* amorphous SiO$_2$ with a Zn$_3$Au overlayer: ML-DFT (r2SCAN) (remark: a learned potential made the glass; this method failed a lab check) effective metal work function 4.12 eV
* amorphous SrO/InP gate stack: ML-r2SCAN with hybrid band edges (remark: a learned potential made the glass; this method failed a lab check) electron tunneling barrier 1.62 eV
* Ir$_5$Se (Cmmm): ML-DFT (r2SCAN) elastic shear modulus 93 GPa
* Ti2MoIn (P4/mmm): ML-DFT (r2SCAN) bulk elastic modulus 138 GPa
* Pd$_5$PtMg$_4$ (P4/mmm): ML-DFT (r2SCAN) bulk elastic modulus 129 GPa
* AlAs0.5Sb0.5/Zn0.4375Cd0.1875Mg0.375S on GaAs(001): ML-HSE06 + spin-orbit coupling (remark: this method failed a lab check) VBO (AlAs$_{0.5}$Sb$_{0.5}$ − Zn$_{0.4375}$Cd$_{0.1875}$Mg$_{0.375}$S) 2.19 eV
* Ti2Zn15O6F26 (Pnma), (101) surface: an ML model of the study of adsorption in HSE06+D4 (starting from r2SCAN+rVV10's structures) E$_{ads}$(O) from HSE06+D4 3.30 eV
* MgAl$_2$O$_4$(111) (Fd$\bar{3}$m)/AlN(11$\bar{2}$0) (P6$_3$mc) heterojunction: ML-r2SCAN+rVV10 with HSE06 band edges VBO (MgAl$_2$O$_4$ − AlN) -0.82 eV
* film of Sn(100) on Pd-terminated PdCoO$_2$(0001): ML-r2SCAN+rVV10 (remark: this method failed a lab check) separation work 3.64 J/m^2
* Mg$_3$Tl$_2$BiClF$_{14}$ (P2$_1$): ML-DFT (r2SCAN) electronic contribution to the dielectric constant from r2SCAN 2.73
* CaMnGe (P2/m): ML-DFT (r2SCAN) elastic shear modulus 42.2 GPa
* ω-Ti, dilute Ge impurity: ML-DFT (r2SCAN) solution energy E$_{sol}$ (elemental solute reference) -1.34 eV
* Pd$_5$Cu$_2$Ag$_5$ (C2/m): ML-DFT (r2SCAN) predicted electronic band gap 0.00 eV
* PtIn$_2$ (Fm$\bar{3}$m): ML-PBEsol + spin-orbit coupling ρ(300 K) 6.6 μΩ·cm
* amorphous Si38As10Te30Se22: ML-r2SCAN+rVV10 (remark: a learned potential made the glass) elastic modulus (E) 21.6 GPa
* Rb$_2$AsS$_3$ (110) (C2/m), from the bulk band edges: ML-r2SCAN+rVV10 VBM depth below vacuum 4.90 eV